Surrogate-model predictions

* monoclinic ZrO2 in P21/c, In on Zr's site next to Sr on Zr's site: estimated HSE (remark: shallow levels aren't counted) trap level Et − Ev (0/1-) 0.74 eV
* GaN (gallium nitride), Ni_i–Be_i center: estimated HSE (remark: shallow levels aren't counted) trap level Et − Ev (2+/0) 3 eV
* AlN (aluminum nitride), N_i–C_N center: ML-HSE (remark: shallow levels aren't counted) trap level Et − Ev (4+/3+) 0.18 eV
* baddeleyite-type HfO2, V_O–I_O center: ML-HSE (remark: shallow levels aren't counted) trap level Et − Ev (1-/2-) 5.5 eV